Estimates, from a fitted model

For each compound: ML-estimated rigidity modulus [GPa]; ML-estimated formation enthalpy [eV/atom]; ML-estimated Debye temperature [K]
Cs2Se | 5.8 -1.32 114
Gd2Lu2SiO8 (Pbcn) | 69 -3.74 404
Ba5Co5BrO13 | 41.6 -2.10 324
Sr5NiPb3 | 18.0 -0.55 170
Sn0.4Ge0.6O2 | 108 -1.96 607
CaMn3Cr3Cu5Si2 | 61 -0.17 362
F | 3.52 -0.22 157
Cs4GeCl6 | 6.2 -1.92 136
NbTiCo | 63 -0.26 370
Ti3Ru0.165Al0.935B1.8 | 116 -0.70 671
Li4Co3P4H18O24 (P21/c) | 25.9 -1.66 492
Mn2.38Cu0.05Fe0.47Ca0.12Al1.98Ge3O12 | 83 -2.39 604
Sm2(CuNi)5 | 49.6 -0.25 336
Nb0.98Ti0.02FeSb | 87 -0.33 378
Zn0.147Mn0.833Fe0.01Sn0.97Sc0.04B2O6 | 70 -2.36 567
Ta0.9Ti2.1AlC2 | 136 -0.81 615